# Neural-network predictions for possibly hypothetical materials (not first-principles results)

ML-r2SCAN+rVV10 predicts that CdAl4As4Se in R3m has an estimated minimum direct energy gap of 2.1 eV.

ML-HSE06 hybrid DFT predicts that Ba4SiTeI2 in P2/m has an estimated minimum direct energy gap of 0.4 eV.

ML-HSE06 hybrid DFT predicts that Rb3Al2Cl9 in P-3m1 has an estimated minimum direct energy gap of 5.7 eV.

ML-r2SCAN+rVV10 predicts that CsTl2VSe4 in I-42m has an estimated minimum direct energy gap of 1.7 eV.

ML-r2SCAN+rVV10 gives CoFeO2(OH)2 in C2/m an estimated minimum direct energy gap of 1.1 eV.

ML-HSE06 hybrid DFT gives Li6CoPb3O10 in P1 an estimated minimum direct energy gap of 1.7 eV.

ML-HSE06 hybrid DFT predicts that Cs4KRbTa2O8 in P-4m2 has an estimated minimum direct energy gap of 5.0 eV.

ML-HSE06 hybrid DFT gives Rb2AgI in P4/mmm an estimated minimum direct energy gap of 1.9 eV.

ML-HSE06 hybrid DFT gives CsGe4O3N2H4I in P-1 an estimated minimum direct energy gap of 3.8 eV.

ML-r2SCANh gives MgHgTe2 in R3m an estimated minimum direct energy gap of 1.1 eV.

ML-r2SCAN meta-GGA predicts that Ba3Al2Si4O14 in C2/c has an estimated minimum direct energy gap of 5.3 eV.

ML-HSE06 hybrid DFT gives Cs2MgPu3O12 in P-1 an estimated minimum direct energy gap of 2.5 eV.

ML-HSE06 hybrid DFT gives C10H20FNO3 in Cc an estimated minimum direct energy gap of 7.1 eV.

ML-HSE06 hybrid DFT gives C6H4F2N2O in C2/c an estimated minimum direct energy gap of 4.2 eV.

ML-r2SCAN meta-GGA gives Li5AgP2 in Pmn21 an estimated minimum direct energy gap of 1.3 eV.

ML-HSE06 hybrid DFT predicts that Ca2Fe2TaN5 in Cmc2_1 has an estimated minimum direct energy gap of 2.4 eV.